{"compound": "HfTiGa8", "space_group": "P4/mmm", "method": "ML-r²SCAN", "unscreened plasma frequency ωp from the r²SCAN functional [eV]": 5.6}
{"compound": "Fe2Pd9In", "space_group": "P4/mmm", "method": "ML-r²SCAN", "plasma energy ħω_p [eV]": 4.4}
{"compound": "tetragonal Y₂RhIr₃Si₄", "space_group": "P-4m2", "method": "ML-r2SCAN, from the Fermi surface", "average plasma frequency [eV]": 4.2}
{"compound": "trigonal Zn₃Cu₂La", "space_group": "P-3m1", "method": "ML-r²SCAN", "plasma energy ħω_p [eV]": 4.5}
{"compound": "cubic PdFe₄P₁₂", "space_group": "Im-3", "method": "ML-r²SCAN", "plasma energy ħω_p [eV]": 1.5}
{"compound": "Ca5Cu6", "space_group": "Immm", "method": "ML-r²SCAN", "plasma energy ħω_p [eV]": 4.1}
{"compound": "Ca3In12GaPb2Au10", "space_group": "Pmm2", "method": "ML-r²SCAN", "plasma energy ħω_p [eV]": 4.3}
{"compound": "orthorhombic Li₂Mn₃Zn₁₆Ga₄", "space_group": "Pmmm", "method": "ML-r²SCAN", "plasma energy ħω_p [eV]": 3.4}
{"compound": "La2Pt3ZnSi4", "space_group": "P-4m2", "method": "ML-r²SCAN", "plasma energy ħω_p [eV]": 4.6}
{"compound": "hexagonal Sb₄As₂Te₃", "space_group": "P-6m2", "method": "ML-r2SCAN+rVV10", "plasma energy ħω_p [eV]": 1.1}
{"compound": "Ca3Ag2Ti", "space_group": "P4/mmm", "method": "ML-r²SCAN", "plasma energy ħω_p [eV]": 3.1}
{"compound": "tetragonal ZrPd₄RuPt₄", "space_group": "I4mm", "method": "ML-r²SCAN", "plasma energy ħω_p [eV]": 4.3}
{"compound": "orthorhombic BaTiSeS₂", "space_group": "C222₁", "method": "ML-r²SCAN", "plasma energy ħω_p [eV]": 0.5}
{"compound": "tetragonal Sr₄La₂As₃O₂", "space_group": "I4/mmm", "method": "ML-r²SCAN", "plasma energy ħω_p [eV]": 1.9}
{"compound": "cubic OBi", "space_group": "F-43m", "method": "ML-r2SCAN+rVV10", "plasma energy ħω_p [eV]": 4.5}
{"compound": "tetragonal Mg₂Zn₃In₈Ga₁₉", "space_group": "I-4", "method": "ML-r²SCAN", "plasma energy ħω_p [eV]": 4.4}
{"compound": "orthorhombic Ba₈PtGa₂", "space_group": "Immm", "method": "ML-r²SCAN", "plasma energy ħω_p [eV]": 1.5}
{"compound": "Sr2PtCo7", "space_group": "P-4m2", "method": "ML-r²SCAN", "plasma energy ħω_p [eV]": 3.5}
{"compound": "trigonal MnTiSe₄", "space_group": "P-3m1", "method": "ML-r²SCAN", "unscreened plasma frequency ωp from the r²SCAN functional [eV]": 1.5}
{"compound": "orthorhombic Na₅Ce₃Sn₄Se₉S₅", "space_group": "Cmce", "method": "ML-r2SCAN+rVV10", "plasma energy ħω_p [eV]": 0.8}
{"compound": "rhombohedral Ca₁₀C₃N₃", "space_group": "R3", "method": "ML-r2SCAN+rVV10", "plasma energy ħω_p [eV]": 1.4}
{"compound": "tetragonal SrIn₁₁SnMo₂", "space_group": "P4₂/mmc", "method": "ML-r²SCAN", "plasma energy ħω_p [eV]": 3.1}
{"compound": "rhombohedral AuNb₄Te₈", "space_group": "R-3m", "method": "ML-r2SCAN+rVV10", "plasma energy ħω_p [eV]": 2.1}
{"compound": "monoclinic Ag₆SbAl₃", "space_group": "P2₁/m", "method": "ML-r²SCAN", "plasma energy ħω_p [eV]": 4.9}